Rough figures, taken from calculations and perturbed at random

Compound; Symmetry; System; Theory; Remark; Result
monoclinic hafnium dioxide; -; oxygen–titanium defect pair (O_i–Ti_Hf); approximate HSE06 hybrid DFT; -; (−2/−3) thermodynamic transition level below the conduction band edge 1.63 eV
hafnium zirconate (HfZrO4); Pc; strontium–strontium defect pair (Sr_Hf–Sr_Hf), ordered arrangement of the alloy atoms; approximate HSE06 hybrid DFT; Sr_Hf–Sr_Hf(-4) can rearrange into a lower defect; (−2/−4) thermodynamic transition level below the conduction band edge 3.82 eV
wurtzite aluminium nitride; P63mc; vacancy–boron defect pair (V_Al–B_Al); approximate HSE06 hybrid DFT; B_Al–v_Al can rearrange into a lower defect; (−2/−3) thermodynamic transition level below the conduction band edge 2.57 eV
3C-carborundum; -; boron replacing silicon; approximate HSE06 hybrid DFT; -; (0/−1) thermodynamic transition level below the conduction band edge 1.62 eV
α-quartz SiO2; P3221; B on Si's site next to N on O's site; approximate HSE06 hybrid DFT; -; (+1/0) thermodynamic transition level below the conduction band edge 5.43 eV
monoclinic zirconium oxide; -; oxygen–germanium defect pair (O_i–Ge_Zr); approximate HSE06 hybrid DFT; -; (+1/0) thermodynamic transition level below the conduction band edge 4.18 eV
cubic yttrium(III) oxide; Ia-3; vacancy–nitrogen defect pair (V_O–N_O); approximate HSE06 hybrid DFT; "N_O–v_O(+6) has rearranged away from the named sites; N_O–v_O(+6) may not be converged; N_O–v_O(+5) may not be converged"; (+6/+5) thermodynamic transition level below the conduction band edge 5.48 eV
hexagonal gallium(III) nitride; -; hydrogen–manganese defect pair (H_i–Mn_Ga); approximate HSE06 hybrid DFT; at or just beyond a band edge in HSE06; (0/−1) thermodynamic transition level below the conduction band edge 0.18 eV